Estimated by a model fitted to DFT

formula  functional  remark  ideal work of separation [J m-2]
Pbam Ti9Se2(010) on I4/mmm TaNi2(001)  estimated r²SCAN+rVV10  -  3.41
I4/mmm Ba2ZrO4(001) on P42/mnm SnO2(100)  estimated r²SCAN+rVV10  -  0.71
cubic TiC(100) on a cubic BaSnO3(100) substrate  estimated r²SCAN+rVV10  this method failed a lab check: work of separation  2.55
monoclinic ZnWO4(010) on a zinc-blende AlSb(110) substrate  estimated r²SCAN+rVV10  -  0.31